Source of all values: a machine-learned model estimating the named method's output, not calculations or measurements. Some random noise has been added.

ML-predicted HSE06 puts the pair dissociation energy (energy needed to split the neutral pair into isolated neutral defects) for the Ru interstitial immediately neighbouring one Sn atom in place of a host Si atom in SiGe, ordered as zinc blende (the real alloy is random) at 0.1 eV.
The predicted bulk-to-interface transfer energy (dopant energy at the best interface site minus that in the semiconductor) for an interstitial Fe atom at the interface between Sb and Ge(001) (remark: an idealized interface), using ML-predicted r2SCAN, is -1.8 eV.
Applied to LiNbO3(11-20) (lithium niobate structure) coated with Rh(111), with H at 2.4 atoms per nm² at the boundary (remark: this method failed a lab check: a work of adhesion's change between two substrates), ML-predicted r2SCAN+rVV10 gives the relaxed separation work as 1.1 J/m².
The ML-predicted HSE06 result for the pairing energy (isolated neutral defects minus neutral pair, positive if bound) of a single In atom replacing Ti next to a vacancy left by a missing Ti atom in TiO2 (I41/amd) is -1.6 eV.
In the case of wurtzite ZnO with the Ru_i defect sitting right next to Pd on the Zn sublattice, the association energy (energy released on pairing, with all species neutral) from ML-predicted HSE06 is about 3.1 eV.
Modelling a vacancy decorated with three S on adjacent substitutional sites in germanium with ML-predicted HSE06, one finds that the total complex binding energy (summed formation energies of the neutral constituents minus that of the neutral cluster) is 6.49 eV.
The value we adopt for the ML-predicted HSE06 pair binding energy (energy of the isolated neutral defects minus that of the neutral pair) of an adsorbed H atom in the first coordination shell of an adsorbed H atom in monolayer MoS2 is about 2.6 eV.
If ML-predicted r2SCAN+rVV10 is used for a layer of TiN(001) on a substrate of CoSi(001) (FeSi structure) with Si at 2.6 atoms per nm² sandwiched between them (remark: this method has passed no lab check, and failed one on pairs that react), the resulting interfacial work of separation (both surfaces relaxed, impurity retained by the one that binds it more strongly) is 1.8 J/m².
When the Au(001)/CrB-type VB(111) stack with 11.4 atoms/nm² of F between the layers (remark: this method has passed no lab check, and failed one on pairs that react) is treated with ML-predicted r2SCAN+rVV10, the relaxed work of adhesion is 0.5 J/m2.
In the case of an overlayer of Ni(111) on rutile-type SnO2(100) with 13.2 B atoms per square nanometre at the buried interface (remark: this method failed a lab check: a work of adhesion's change between two substrates), the work of separation from ML-predicted r2SCAN+rVV10 is 3.17 J/m².
